BaLu2O4 [Pnma], N on O's site by ML-HSE06 hybrid DFT (remark: further charges may be stable) -> transition level above valence band (0/-1) 2.03 eV
monoclinic BaY4Si5O17 [P21/m], tin replacing silicon by ML-r2SCAN with HSE06 band edges (remark: further charges may be stable) -> transition level above valence band (0/-1) 5.11 eV
monoclinic Li2PtS3 [C2/m], oxygen replacing sulfur by ML-HSE06 hybrid DFT (remark: further charges may be stable) -> transition level above valence band (0/-1) 1.96 eV
orthorhombic TbInZrS5 [Pnma], zirconium-on-sulfur antisite by ML-HSE06 hybrid DFT (remark: further charges may be stable; 4f levels left out) -> transition level above valence band (0/-1) 1.78 eV
trigonal BaAg2GeS4 [P3121], germanium-on-silver antisite by ML-r2SCAN with HSE06 band edges (remark: further charges may be stable) -> transition level above valence band (0/-1) 1.73 eV
tetragonal ordered ZnTe0.5Se0.5 [I-42d], nitrogen replacing selenium by ML-HSE06 hybrid DFT (remark: further charges may be stable) -> transition level above valence band (0/-1) 0.05 eV
orthorhombic GeO [Pca21], carbon replacing oxygen by ML-HSE06 hybrid DFT (remark: further charges may be stable) -> transition level above valence band (0/-1) 0.74 eV
orthorhombic Mg2ZrS4 [C2221], missing sulfur atom by ML-r2SCAN with HSE06 band edges (remark: further charges may be stable) -> transition level above valence band (0/-1) 2.27 eV
tetragonal HgBeTe2 [I-42d], nitrogen replacing tellurium by ML-r2SCAN+rVV10 with HSE06 band edges (remark: further charges may be stable) -> transition level above valence band (0/-1) 0.01 eV
orthorhombic ordered Ga0.5Sc0.5N [Pmc21], missing nitrogen atom by ML-r2SCAN with HSE06 band edges (remark: further charges may be stable) -> transition level above valence band (0/-1) 3.05 eV
orthorhombic HgBe2Se2S [Cmc21], lithium replacing mercury by ML-r2SCAN+rVV10 with HSE06 band edges (remark: further charges may be stable) -> transition level above valence band (0/-1) 0.21 eV
tetragonal ordered Mg0.5Zn0.5SiAs2 [I-4], aluminum replacing silicon by ML-HSE06 hybrid DFT (remark: further charges may be stable) -> transition level above valence band (0/-1) 0.04 eV
monoclinic GeSi2As3 [C2/m], bismuth replacing arsenic by ML-r2SCAN+rVV10 with HSE06 band edges (remark: further charges may be stable) -> transition level above valence band (0/-1) 1.17 eV
monoclinic Ca3Ge2As4 [P21/c], oxygen replacing arsenic by ML-HSE06 hybrid DFT (remark: further charges may be stable) -> transition level above valence band (0/-1) 0.80 eV
tetragonal BeCu2O2 [I41/amd], oxygen self-interstitial by ML-HSE06 hybrid DFT (remark: further charges may be stable) -> transition level above valence band (0/-1) 1.06 eV
monoclinic Nb2V2TeMoO13 [P21/m], missing oxygen atom by ML-r2SCAN with HSE06 band edges (remark: further charges may be stable) -> transition level above valence band (0/-1) 1.78 eV